Wherever a method is named below, the value is a machine-learned estimate of what it would give, not a calculation or measurement. Some random noise has been added.

Checked the estimated r2SCAN interfacial work of separation for Pb(001)/ζ-Fe2N-type Mo2C(101) with Si at a dose of 1.0e15 cm^-2 between film and substrate (remark: not checked against measurements) and got 0.8 J/m².
If estimated r2SCAN is used for Fe(110) in contact with ZrO2(001) (baddeleyite structure) across an interface containing 11.2 Si atoms per square nanometre (remark: not checked against measurements), the resulting relaxed work of separation (impurity left on the energetically preferred surface) is 0.9 J/m2.
For the interface between Sn(100) and ruthenium diboride-type OsB2(210) containing 5.0 F atoms per square nanometre (remark: this method has passed no lab check, and failed one on pairs that react), the estimated r2SCAN+rVV10 relaxed adhesion energy (work per area to split the interface, minimized over which surface keeps the impurity) is about 1.1 J/m2.
For the work of adhesion (energy per area to part the interface into relaxed surfaces, leaving the impurity where the energy is lower) of Sc2O3(110) (bixbyite structure) covered first with N at a dose of 2.9e14 cm^-2 and then with Bi(0001) (remark: this method failed a lab check: a work of adhesion's change between two substrates), estimated r2SCAN+rVV10 yields 0.4 J/m2.
The estimated r2SCAN functional places the separation energy per unit area (after relaxation, impurity kept on the side that minimizes the energy) for W(110) on NbB(010) (CrB structure) with a sheet density of 1.1e15 H atoms per cm² where the two meet (remark: not checked against measurements) at about 3.4 J/m2.
We report the estimated r2SCAN+rVV10 relaxed work of separation (cost per unit area of detaching the film, with the impurity on the more favourable face) for a layer of Ru(0001) on a substrate of PbO(001) (litharge structure) with Cl at a coverage of 0.13 ML sandwiched between them (remark: this method failed a lab check: a work of adhesion's change between two substrates) as 0.77 J/m².
Going by estimated r2SCAN, the work of separation (relaxed, with the impurity staying on whichever surface gives the lower energy) for Cr(110) on HfO2(-111) (baddeleyite structure) with 11.5 atoms/nm² of F trapped beneath the film (remark: not checked against measurements) should be about 0.39 J/m².
Property: interfacial work of separation (both surfaces relaxed, impurity retained by the one that binds it more strongly); system: the Ag(111)/C49-type TiSi2(111) stack with F at 0.93 monolayer coverage between the layers (remark: not checked against measurements); estimated r2SCAN value: 0.4 J/m².
Estimated r2SCAN work of separation (relaxed separated slabs minus the joined interface, per unit area, with the impurity on its preferred side) for the RuAl(110)/B-ended ZrB2(0001) (aluminium diboride structure) boundary decorated with 10.5 atoms of B per square nanometre (remark: not checked against measurements): 3.4 J/m².
Estimated r2SCAN+rVV10 puts the relaxed adhesion energy (work per area to split the interface, minimized over which surface keeps the impurity) for Pt(001) in contact with Re-ended rhenium diboride-type ReB2(0001) across an interface containing 1/3 ML of O (remark: this method has passed no lab check, and failed one on pairs that react) at 3.2 J/m2.
